ML estimates for possibly hypothetical materials.

SrLaNb2P2 (space group P-3m1) was studied in ML-r2SCAN meta-GGA, where its C12 equals 71 GPa.
Within ML-r²SCAN+rVV10 and r²SCAN, TiGeTeSe3 (space group Cmc21) is found to have a C12 of 13 GPa.
Within ML-r²SCAN+rVV10 and r²SCAN, Al₂BaSe₄ (space group Cc, #9) is found to have a C12 of 19 GPa.
Within ML-r²SCAN+U, IrNi₂AlO₆ (space group R3, #146) is found to have a C12 of 161 GPa.
Zn₂Ir₄Sc₃ (space group C2/m, #12) was studied in ML-r2SCAN meta-GGA, where its C12 equals 130 GPa.
Within ML-r2SCAN meta-GGA, In₂Ni₉W (space group P4/mmm, #123) is found to have a C12 of 161 GPa.
Within ML-r2SCAN meta-GGA, Au2Zn5 (space group C2/c) is found to have a C12 of 90 GPa.
AlTiO₄ (space group I4₁md, #109) was studied in ML-r²SCAN+U, where its C12 equals 44 GPa.
Zr2MgIn3 (space group Cmmm) was studied in ML-r2SCAN meta-GGA, where its C12 equals 54 GPa.
Within ML-r2SCAN meta-GGA, Y4Si2Rh (space group I4/mmm) is found to have a C12 of 48 GPa.
Within ML-r2SCAN meta-GGA, Ba3Li4CaN4 (space group Amm2) is found to have a C12 of 31 GPa.
Ag₄Zr₂SbF₂₀ (space group P-1, #2) was studied in ML-r2SCAN meta-GGA, where its C12 equals 17 GPa.